Approximate values: calculated results with some random noise added.

Question: For R-3m KYS2(0001) on Pnma SrY2O4(100), what is the conduction band lineup (KYS2 measured from SrY2O4) in approximate r²SCAN+rVV10 with HSE06 band edges? Answer: -1.43 eV.
Approximate r²SCAN predicts the segregation energy from bulk In0.5Ga0.5As for H as an interstitial at the interface of In0.5Al0.5As on In0.5Ga0.5As(001) (1.44×10¹⁴ per cm²) to be 0.00 eV.
What does approximate HSE06+SOC give for the valence band lineup (InP measured from In0.6875Al0.0625Ga0.25As) of the InP/In0.6875Al0.0625Ga0.25As heterojunction on a (110) InP substrate? -0.7 eV.
For the dopant–vacancy binding energy (positive for a bound pair) of migration of the Mg_Al–V_Al pair in fcc aluminum (Fm-3m, no. 225), approximate r²SCAN yields about -0.02 eV.
